Learned estimates of DFT results for materials that may not exist

With ML-r²SCAN, we obtain for Mg4RuPtGe2 (P-6m2) a shear modulus μ of 58 GPa. With ML-HSE06 on a learned potential's paths, we obtain for migration of the Sb vacancy in InSbO4 (Cmmm) (ion charge: 1, path: the easiest) a diffusion energy barrier of 2.47 eV. With ML-r2SCAN+rVV10 with HSE06 band edges, we obtain for P4/nbm BaAl2Te4(100) with a P63/mmc PtSb(10-11) overlayer (remark: this method failed a lab check) a Schottky barrier to the conduction band of 0.73 eV. With ML-HSE, we obtain for K2ZnTe3PtPb (I41md) a predicted energy gap of 0.74 eV. Calculations on Sr(111) on LaOBr(001) (matlockite structure) with ML-r2SCAN+rVV10 with HSE06 band edges yield a Schottky barrier to the conduction band of 0.42 eV. Calculations on Ho substituting for Bi in Ba2BiInSe5 (Cmc21) (in the growth that favours it most) with ML-r2SCAN+rVV10 with HSE06 band edges (remark: further charges may be stable) yield a defect formation enthalpy with the Fermi energy at midgap of 0.10 eV. Calculations on the LuSi–CdZnTe2(001) interface with ML-r²SCAN yield an interfacial energy of 0.02 J m⁻². Calculations on NaTa3O8 (P21/c) with ML-r2SCAN, quasi-harmonic to first order yield a mean linear thermal expansion coefficient at 300 K from r2SCAN of 6.6 ×10⁻⁶ K⁻¹. Calculations on a (100) slab of AuZnSi (P21/m) with ML-r²SCAN yield a DFT-r2SCAN adsorption energy of atomic hydrogen of -0.06 eV. Calculations on monolayer arsenene on Ru(11-20) with ML-r2SCAN+rVV10 with HSE06 band edges (remark: this method failed a lab check) yield a Schottky barrier to the conduction band of 1.05 eV. Calculations on Ti0.7Zn0.18Hf0.12O1.82 glass with ML-r²SCAN (remark: a learned potential made the glass) yield a static dielectric constant of 27.0. With ML-r2SCAN with HSE06 band edges, we obtain for ZrSi on AlN(000-1) (remark: this method failed a lab check) a Schottky barrier to the conduction band of 2.18 eV. With ML-r2SCAN+rVV10, we obtain for amorphous In96Si4 oxide (remark: a learned potential made the glass) a ΔE_form of -1.83 eV/atom. With ML-r2SCAN+rVV10, we obtain for a dilute Ca solute in Sb (R-3m) a ΔH_sol (elemental solute reference) of -1.09 eV. With ML-r2SCAN+rVV10, we obtain for Sr11Sn9Sb60 (Amm2) a predicted energy gap of 0.00 eV. With ML-r²SCAN, we obtain for Ta3Nb4C7 (P63/m) an orientation-averaged linear expansion coefficient α(300 K) of 5.5 ×10⁻⁶ K⁻¹. Calculations on a (0001) slab of Sn3Te2S (P-3m1) with ML-r²SCAN yield a WF of 3.91 eV. Calculations on S0.27Se0.26Si0.2Te0.19Sb0.08 glass with ML-r2SCAN+D3 (remark: a learned potential made the glass) yield an energy of formation per atom of -0.33 eV/atom. With ML-r2SCAN+rVV10 with HSE06 band edges, we obtain for Pm-3m BaZrO3(100) covered by Fm-3m GeTe(100) a band offset VBM(GeTe) − VBM(BaZrO3) of 3.07 eV. Calculations on Mg substituting for Al in Al2TiO5 (Cmcm) with ML-DD-RSH-CAM (remark: further charges may be stable) yield a transition level ε(0/-) measured from the VBM of 1.94 eV. Calculations on Fd-3m HfW2(110) on C2/m Zn2V2O7(110) with ML-r2SCAN+rVV10 with HSE06 band edges (remark: this method failed a lab check) yield a Schottky barrier to the conduction band of 0.28 eV. With ML-PBEsol + spin-orbit coupling, we obtain for Mn2CrSi (Fm-3m) an electrical resistivity at 300 K of 46.4 micro-ohm cm. With ML-r2SCAN+rVV10, we obtain for bilayer VGa4O4F(H2O)2 (remark: this method failed a lab check) a work of separation of 0.574 J m⁻². Calculations on P-421m BaS3(101) covered by I41/a SrWO4(112) with ML-r2SCAN+rVV10 with HSE06 band edges yield a band offset VBM(SrWO4) − VBM(BaS3) of -2.96 eV.